Formula, Method, Remark, Young's modulus [GPa]
amorphous Sn61Si20Ga14Ge5 oxide, ML-r²SCAN+rVV10, a learned potential made the glass, 105
amorphous As42Ga19S39, ML-r²SCAN+rVV10, a learned potential made the glass, 31.3
amorphous Na86Y14 oxide, ML-r²SCAN+rVV10, a learned potential made the glass, 41.8
amorphous Co56Fe17Y20P7, ML-r2SCAN, a learned potential made the glass; the modulus is about 15% above a fully relaxed glass's, 101
amorphous Ga22Ge43Se22Te13, ML-r²SCAN+rVV10, a learned potential made the glass, 52.6
amorphous As34P10Ta4Te52, ML-r²SCAN+rVV10, a learned potential made the glass, 21.5
amorphous Al4Fe58Mo23Y15, ML-r2SCAN, a learned potential made the glass; the modulus is about 15% above a fully relaxed glass's, 100
amorphous Al0.43Hf0.41Ti0.16O1.785, ML-r²SCAN+rVV10, a learned potential made the glass, 149